Machine-learning estimates, not calculations

{"compound": "α-Al2O3", "system": "nearest-neighbour configuration of H at an interstitial site and a single Na atom replacing Al", "method": "estimated HSE06", "remark": "shallow levels aren't counted", "+2/+1 thermodynamic level below the CBM [eV]": 7.83}
{"compound": "α-quartz SiO2", "space_group": "P3221", "system": "Ga substituting for O directly beside Ga occupying one Si site", "method": "surrogate HSE06", "remark": "shallow levels aren't counted", "+4/+3 level below the conduction band minimum [eV]": 7.14}
{"compound": "tetragonal SrTiO3", "space_group": "I4/mcm", "system": "Ti monovacancy immediately neighbouring Re on the Ti sublattice", "method": "ML-estimated HSE06", "remark": "shallow levels aren't counted", "ε(-3/-4) measured down from the conduction band edge [eV]": 0.33}
{"compound": "2H-WSe2", "system": "Al on W's site next to B on W's site", "method": "surrogate HSE06", "remark": "shallow levels aren't counted", "distance of the -1/-2 level below the conduction band [eV]": 0.83}
{"compound": "ceria (CeO2)", "space_group": "Fm-3m", "system": "Ni_i defect and a single H interstitial side by side", "method": "estimated HSE06", "remark": "shallow levels aren't counted", "CBM-referenced depth of ε(+2/+1) [eV]": 1.25}
{"compound": "wurtzite ZnO", "system": "F_O-Hf_Zn complex", "method": "ML-HSE06", "remark": "shallow levels aren't counted", "E_C − ε(+3/+1) [eV]": 0.21}
{"compound": "diamond", "system": "interstitial Na atom and P at a site normally held by C side by side", "method": "ML-estimated HSE06", "remark": "shallow levels aren't counted", "charge transition level (+2/+1) below the conduction band minimum [eV]": 2.06}
{"compound": "cubic BN", "system": "vacancy on the N site beside Ag on the B site", "method": "ML-estimated HSE06", "remark": "shallow levels aren't counted", "0/-1 thermodynamic level below the CBM [eV]": 3.6}
{"compound": "wurtzite GaN", "space_group": "P63mc", "system": "first-neighbour pair formed by N at an interstitial site and an extra Be atom between lattice sites", "method": "surrogate HSE06", "remark": "shallow levels aren't counted", "+3/+2 level below the conduction band minimum [eV]": 3.06}
{"compound": "diamond cubic Si", "system": "Bi_Si-Cu_i pair", "method": "estimated HSE06", "remark": "shallow levels aren't counted", "+1/0 level below the conduction band minimum [eV]": 0.33}
{"compound": "zinc-blende GaAs", "space_group": "F-43m", "system": "complex of the Ge_Ga substitutional defect and substitutional Ga on the As site at nearest-neighbour separation", "method": "surrogate HSE06", "remark": "shallow levels aren't counted", "depth of the 0/-1 level below the CBM [eV]": 0.96}
{"compound": "HfO2", "space_group": "Pca21", "system": "Li_Hf-W_Hf pair", "method": "surrogate HSE06", "remark": "shallow levels aren't counted", "-1/-2 level below the conduction band minimum [eV]": 2.42}
{"compound": "zinc-blende ZnTe", "system": "As_Zn substitutional defect with a single Zr atom replacing Zn as its nearest neighbour", "method": "estimated HSE06", "remark": "shallow levels aren't counted", "+2/+1 level below the conduction band minimum [eV]": 1.73}
{"compound": "cubic In2O3", "system": "Ca_In substitutional defect directly beside Be at a site normally held by In", "method": "surrogate HSE06", "remark": "shallow levels aren't counted", "+2/+1 thermodynamic level below the CBM [eV]": 2.43}
{"compound": "beta-Si3N4", "space_group": "P63/m", "system": "substitutional Zr on the Si sublattice beside a P_N substitution", "method": "ML-HSE06", "remark": "shallow levels aren't counted", "E_C − ε(+3/+2) [eV]": 5.07}
{"compound": "wurtzite AlN", "system": "Be on Al's site next to interstitial Co", "method": "estimated HSE06", "remark": "shallow levels aren't counted", "distance of the +2/+1 level below the conduction band [eV]": 4.74}
{"compound": "bixbyite Sc2O3", "system": "Y substituting for Sc beside S on the O site", "method": "surrogate HSE06", "remark": "shallow levels aren't counted", "energy of the -1/-2 transition below the conduction band bottom [eV]": 0.07}
{"compound": "monoclinic ZrO2", "space_group": "P21/c", "system": "La on Zr's site next to Na on Zr's site", "method": "ML-estimated HSE06", "remark": "shallow levels aren't counted", "-2/-4 transition level relative to the CBM (downward) [eV]": 3.14}
{"compound": "rutile SnO2", "system": "Be on Sn's site next to Sr on Sn's site", "method": "ML-HSE06", "remark": "shallow levels aren't counted", "distance of the -2/-3 level below the conduction band [eV]": 0.56}
{"compound": "zinc-blende InP", "space_group": "F-43m", "system": "nearest-neighbour configuration of interstitial C and the P vacancy", "method": "ML-predicted HSE06", "remark": "shallow levels aren't counted", "ε(+2/+1) measured down from the conduction band edge [eV]": 1.12}
{"compound": "cubic Y2O3", "space_group": "Ia-3", "system": "Ge_Y-Ti_Y pair", "method": "surrogate HSE06", "remark": "shallow levels aren't counted", "+2/0 thermodynamic level below the CBM [eV]": 2.19}
{"compound": "4H-SiC", "system": "B-on-C substitution in the first coordination shell of the Na_i defect", "method": "ML-predicted HSE06", "remark": "shallow levels aren't counted", "CBM-referenced depth of ε(+1/0) [eV]": 2.93}
{"compound": "Hf0.5Zr0.5O2 in hafnia's polar orthorhombic form, with Hf and Zr in alternate (001) planes", "system": "complex of Zn substituting for Hf and the W-on-Hf substitution at nearest-neighbour separation", "method": "ML-estimated HSE06", "remark": "shallow levels aren't counted", "energy of the +3/+2 transition below the conduction band bottom [eV]": 5.29}
{"compound": "zinc-blende ZnS", "space_group": "F-43m", "system": "hydrogen interstitial beside substitutional lutetium on the zinc sublattice", "method": "ML-HSE06", "remark": "shallow levels aren't counted", "ε(+2/0) measured down from the conduction band edge [eV]": 1.83}